Surrogate-model predictions

rhombohedral LaAlO3 in R-3c, I_O-Re_La complex by estimated HSE06 (remark: shallow levels aren't counted) => thermodynamic +3/+2 level above the valence band 2.23 eV